Estimated by a model fitted to DFT

orthorhombic YF3, interstitial B atoms, q = +1 by estimated HSE06 -> long-range migration barrier 1.02 eV
alpha-quartz SiO2 (space group P3221), complex of F substituting for O and the Li_i defect at nearest-neighbour separation by ML-HSE06 (remark: shallow levels aren't counted) -> 0/-2 level, VBM-referenced 7.66 eV
beta-Si3N4 (space group P63/m), In on Si's site next to O on N's site by estimated HSE06 -> equilibrium binding energy at the conduction band's bottom -0.99 eV
cuprite Cu2O, Ti on interstitial sites in the +4 charge state by surrogate HSE06 -> migration barrier 0.87 eV